Estimates for ideal, clean interfaces

Compound	Method	Remark	Work of separation [J/m²]
Pm-3m VIr3(100) on Pbcn Rh2O3(100)	ML-predicted r2SCAN+rVV10	this method failed a lab check: work of separation	4.33
WB(001)/ZrRh₃(100) stack	ML-predicted r2SCAN+rVV10	-	4.95
Pd₂B(110)/HfS₂(0001) stack	ML-predicted r2SCAN+rVV10	this method failed a lab check: work of separation	0.91
YSi(010)/CaAg(010) stack	ML-predicted r2SCAN+rVV10	-	1.08
TmIn₃(100)/CuSe₂(101) stack	ML-predicted r2SCAN+rVV10	-	2.18
YAlO₃(001)/K₂Pt(110) stack	ML-predicted r2SCAN+rVV10	-	0.9
P63/mmc Hf(10-11) on Cmcm TaB(010)	ML-predicted r2SCAN+rVV10	-	5.14
Zr(0001)/ZrO₂(101) (tetragonal zirconia structure) interface	ML-predicted r2SCAN+rVV10	this method failed a lab check: a work of adhesion's change between two substrates	2.23